Surrogate-model predictions

ML-estimated r2SCAN+rVV10 run on cubic AlP(110) deposited on rhombohedral Ba2NF(10-14) finished: work of separation = 1.1 J/m²
ML-estimated r2SCAN+rVV10 run on hexagonal YB2(10-11) deposited on bcc Nb(100) finished: work of separation = 3.5 J/m²
ML-estimated r2SCAN+rVV10 run on orthorhombic Li2PdO2(001) deposited on rhombohedral CuRhO2(10-14) finished: work of separation = 0.9 J/m²
ML-estimated r2SCAN+rVV10 run on Pm-3m YZn(110) on Im-3m Li(111) finished: work of separation = 1.4 J/m²
ML-estimated r2SCAN+rVV10 run on monoclinic Y2Si2O7(110) deposited on trigonal Pr2O3(0001) finished: work of separation = 1.7 J/m²
ML-estimated r2SCAN+rVV10 run on β-W(110) deposited on rhombohedral PtTe(0001) finished: work of separation = 2.3 J/m²
ML-estimated r2SCAN+rVV10 run on F-43m GaP(111)B on Fm-3m Na2O(111) finished: work of separation = 1.3 J/m²
ML-estimated r2SCAN+rVV10 run on trigonal BeF2(01-11) deposited on cubic InSb(110) finished: work of separation = 0.6 J/m²
ML-estimated r2SCAN+rVV10 run on P213 PtAl(111) on P42/mbc PdSe(100) (remark: this method failed a lab check: work of separation) finished: work of separation = 2.3 J/m²
ML-estimated r2SCAN+rVV10 run on orthorhombic PtSi(101) deposited on tetragonal TaP(103) finished: work of separation = 2.1 J/m²
ML-estimated r2SCAN+rVV10 run on fcc Co(100) deposited on bcc Li(110) finished: work of separation = 2.1 J/m²
ML-estimated r2SCAN+rVV10 run on P213 RhSi(100) on P-4m2 HgCdTe2(100) [zincblende (110)] (remark: this method failed a lab check: work of separation) finished: work of separation = 0.9 J/m²
ML-estimated r2SCAN+rVV10 run on cubic SrHg(100) deposited on pyrite-type RuTe2(100) (remark: this method failed a lab check: work of separation) finished: work of separation = 1.5 J/m²
ML-estimated r2SCAN+rVV10 run on Imm2 Cu2GeTe3(101) on P63/mmc Cr2AlC(0001) finished: work of separation = 3 J/m²
ML-estimated r2SCAN+rVV10 run on fcc Pd(110) deposited on rhombohedral RbLaO2(10-14) (remark: this method failed a lab check: work of separation) finished: work of separation = 1.4 J/m²
ML-estimated r2SCAN+rVV10 run on hexagonal PbI2(0001) [4H polytype] deposited on cubic GaAs(111)B finished: work of separation = 0.2 J/m²
ML-estimated r2SCAN+rVV10 run on Fm-3m Co2MnSi(110) on Pm-3m TiRe(100) finished: work of separation = 4.8 J/m²
ML-estimated r2SCAN+rVV10 run on I4/mmm SrGa4(103) on Fm-3m Rh(111) finished: work of separation = 3.2 J/m²
ML-estimated r2SCAN+rVV10 run on hexagonal NbSe2(0001) deposited on tetragonal Ca2ZnN2(001) (remark: this method failed a lab check: work of separation) finished: work of separation = 0.9 J/m²
ML-estimated r2SCAN+rVV10 run on cubic LaNi2(100) deposited on orthorhombic Ca2Sn(001) (remark: this method failed a lab check: work of separation) finished: work of separation = 1.8 J/m²
ML-estimated r2SCAN+rVV10 run on tetragonal CdGeAs2(101) deposited on cubic CdS(110) finished: work of separation = 0.7 J/m²
ML-estimated r2SCAN+rVV10 run on Pd2Si(0001)/Os(0001) interface (remark: this method has passed no lab check, and failed one on pairs that react) finished: work of separation = 3.8 J/m²
ML-estimated r2SCAN+rVV10 run on Pm-3n Mo3Si(100) on Fd-3m MgCu2(100) finished: work of separation = 3.8 J/m²
ML-estimated r2SCAN+rVV10 run on hexagonal HfB2(10-11) deposited on hexagonal Hf(10-10) finished: work of separation = 4 J/m²